Rb2Mn3Te4 (Ibam) by ML-r²SCAN+rVV10 => me* 3.8 m0
RbNaSn2Ge3O10 (Pna21) by ML-r2SCAN => me* 0.68 m0
Pnma SnS(100) on F-43m BeS(111)A, fit 3 by ML-r²SCAN+rVV10 with HSE06 band edges => hole barrier from SnS into BeS 1.00 eV
Sc4SnSe3 (Pm-3m) by ML-r2SCAN => bulk resistivity at room temperature 32.5 uOhm cm
amorphous Zr0.54Ba0.32Hf0.14O1.68 by ML-r²SCAN with HSE06's shift (remark: a learned potential made the glass; this method failed a lab check) => estimated optical band gap (Tauc) 5.26 eV
Rh (Fm-3m), dilute Cu solute by ML-r2SCAN => E_sol relative to the pure solute element 0.30 eV
Ag(111) on top of KBr(001) by ML-r²SCAN+rVV10 with HSE06 band edges => φBn 2.42 eV
Rb2MoBr2F4 (I4/mmm) by ML-r²SCAN+U => me* 19.6 m0